Machine-learning estimates, not calculations

When trigonal GeO2(10-10) on top of GaAs(110) is calculated with surrogate r2SCAN+rVV10, the work of separation is 1.6 J/m². We ran surrogate r2SCAN+rVV10 on NiAl(110) on top of Mo2N(100) and found that its work of separation is 3 J/m². We ran surrogate r2SCAN+rVV10 on CuAu(110) on top of TiSi2(010) [Fddd] and found that its work of separation is 2.8 J/m². We ran surrogate r2SCAN+rVV10 on Fm-3m PbS(110) on P63/mmc LiO(11-20) and found that its work of separation is 0.8 J/m². When Pm-3n Mo3Ga(111) on Fm-3m ThN(111) is calculated with surrogate r2SCAN+rVV10, the work of separation is 3.8 J/m². We ran surrogate r2SCAN+rVV10 on Os(0001) on a Mg-terminated aluminium diboride-type MgB2(0001) substrate (remark: this method has passed no lab check, and failed one on pairs that react) and found that its work of separation is 3.6 J/m². When Fm-3m Ag(100) on Pm-3m VTc(110) is calculated with surrogate r2SCAN+rVV10, the work of separation is 3 J/m². When Re(0001) on top of Mo3Ga(110) is calculated with surrogate r2SCAN+rVV10, the work of separation is 5.2 J/m².